ML-hybrid DFT (HSE06) predicts that Sn on In's site in Ba2In2O5 (space group Ima2) (remark: further charges may be stable) has a (+/0) defect level above the top of the valence band of 2.17 eV.

ML-r2SCAN with HSE06 band edges gives O-site N in bixbyite-type Bi2O3 (remark: further charges may be stable) a (+/0) defect level above the top of the valence band of 0.80 eV.

ML-hybrid DFT (HSE06) gives Zn-site Nd in BeZn3Se4 (space group I-42m, no. 121) (remark: further charges may be stable; 4f levels left out) a (+/0) defect level above the top of the valence band of 2.77 eV.

ML-hybrid DFT (HSE06) gives Se-site Br in CsTeSe3 (space group P21/c, no. 14) (remark: further charges may be stable) a (+/0) defect level above the top of the valence band of 0.42 eV.

ML-r2SCAN with HSE06 band edges gives Ba-site Y in BaTl4S7 (space group Pmn21, no. 31) (remark: further charges may be stable) a (+/0) defect level above the top of the valence band of 1.51 eV.

ML-hybrid DFT (HSE06) gives Se-site P in La3NaFr2Se6 (space group I4/mmm, no. 139) (remark: further charges may be stable) a (+/0) defect level above the top of the valence band of 0.73 eV.

ML-hybrid DFT (HSE06) predicts that Cu-site Au in HgCuAgSiS4 (space group I-4, no. 82) (remark: further charges may be stable) has a (+/0) defect level above the top of the valence band of 0.83 eV.

ML-r2SCAN with HSE06 band edges predicts that N vacancy in Mg2AlSiN4 (space group Pmn21) (remark: further charges may be stable) has a (+/0) defect level above the top of the valence band of 1.68 eV.

ML-hybrid DFT (HSE06) gives Cd vacancy in LiCdSb (space group F-43m) (remark: further charges may be stable) a (+/0) defect level above the top of the valence band of 0.01 eV.

ML-hybrid DFT (HSE06) predicts that the I self-interstitial in Na2OHI (space group Pnma, no. 62) (remark: further charges may be stable) has a (+/0) defect level above the top of the valence band of 1.66 eV.

ML-r2SCAN with HSE06 band edges gives interstitial H in CaO (space group Fm-3m, no. 225) (remark: further charges may be stable) a (+/0) defect level above the top of the valence band of 3.78 eV.

ML-hybrid DFT (HSE06) predicts that Al on Zn's site in Zn3SeS2 (space group Fdd2) (remark: further charges may be stable) has a (+/0) defect level above the top of the valence band of 2.96 eV.

ML-r2SCAN with HSE06 band edges predicts that a Bi vacancy in BiO4N (space group P21/m, no. 11) (remark: further charges may be stable) has a (+/0) defect level above the top of the valence band of 1.34 eV.

ML-r2SCAN with HSE06 band edges predicts that As-site S in orthorhombic As2O5 (remark: further charges may be stable) has a (+/0) defect level above the top of the valence band of 3.31 eV.

ML-hybrid DFT (HSE06) gives the Ir self-interstitial in Ir2YK3Te6 (space group C2/m, no. 12) (remark: further charges may be stable) a (+/0) defect level above the top of the valence band of 0.67 eV.

ML-hybrid DFT (HSE06) gives a N vacancy in C12H10N2S2 (space group P21, no. 4) (remark: further charges may be stable) a (+/0) defect level above the top of the valence band of 0.30 eV.

ML-r2SCAN with HSE06 band edges predicts that a Sr vacancy in La2SrTe4 (space group I-42d, no. 122) (remark: further charges may be stable) has a (+/0) defect level above the top of the valence band of 0.16 eV.

ML-r2SCAN with HSE06 band edges predicts that interstitial O in PbSeO3 (space group P21/m) (remark: further charges may be stable) has a (+/0) defect level above the top of the valence band of 0.67 eV.

ML-hybrid DFT (HSE06) gives U-site Nb in ULi2Cs2Se4 (space group C2/m, no. 12) (remark: further charges may be stable) a (+/0) defect level above the top of the valence band of 0.90 eV.

ML-r2SCAN with HSE06 band edges gives O-site F in BiY3O7 (space group P-1, no. 2) (remark: further charges may be stable) a (+/0) defect level above the top of the valence band of 2.38 eV.

ML-r2SCAN+rVV10 with HSE06 band edges predicts that S-site F in SiSnGeSe3S3 (space group P1, no. 1) (remark: further charges may be stable) has a (+/0) defect level above the top of the valence band of 1.33 eV.

ML-r2SCAN with HSE06 band edges predicts that Al on Zn's site in Zn2SnSiP4 (space group I-4) (remark: further charges may be stable) has a (+/0) defect level above the top of the valence band of 1.93 eV.

ML-r2SCAN with HSE06 band edges gives Ca-site Ni in GaCa6N5 (space group P63/mcm, no. 193) (remark: further charges may be stable) a (+/0) defect level above the top of the valence band of 0.89 eV.

ML-r2SCAN with HSE06 band edges predicts that the O self-interstitial in N-phase NbNaO3 (remark: further charges may be stable) has a (+/0) defect level above the top of the valence band of 1.62 eV.

ML-r2SCAN with HSE06 band edges predicts that Sr-site Tb in Zn2SrBaO2Se2 (space group P3m1, no. 156) (remark: further charges may be stable; 4f levels left out) has a (+/0) defect level above the top of the valence band of 3.11 eV.

ML-r2SCAN with HSE06 band edges predicts that antisite Al on the Cd sublattice in Al4CdAs4Se (space group R3m, no. 160) (remark: further charges may be stable) has a (+/0) defect level above the top of the valence band of 2.21 eV.

ML-hybrid DFT (HSE06) predicts that B-site Si in In3BAs4 (space group P-43m, no. 215) (remark: further charges may be stable) has a (+/0) defect level above the top of the valence band of 0.70 eV.

ML-hybrid DFT (HSE06) predicts that Br on O's site in Li7NbO6 (space group P1) (remark: further charges may be stable) has a (+/0) defect level above the top of the valence band of 4.37 eV.

ML-r2SCAN+rVV10 with HSE06 band edges gives As-site Te in Ca2BaAs2 (space group P-3m1, no. 164) (remark: further charges may be stable) a (+/0) defect level above the top of the valence band of 2.04 eV.

ML-hybrid DFT (HSE06) predicts that Lu-site Hf in Lu2Si2O7 (space group P21/m, no. 11) (remark: further charges may be stable) has a (+/0) defect level above the top of the valence band of 5.89 eV.

ML-DD-RSH-CAM gives Au on Ag's site in AgCuZnSnSe4 (space group I-4) (remark: further charges may be stable) a (+/0) defect level above the top of the valence band of 0.73 eV.

ML-DD-RSH-CAM predicts that O-site F in Dy2O3 (space group Ia-3, no. 206) (remark: further charges may be stable; 4f levels left out) has a (+/0) defect level above the top of the valence band of 6.16 eV.